These calculated values have been blurred a little, so none is exact

[approximate HSE06] 4H-SiC, extra, interstitial hydrogen atom beside a missing carbon atom: binding energy (positive if they attract) (Fermi level at mid-gap) = 2.4 eV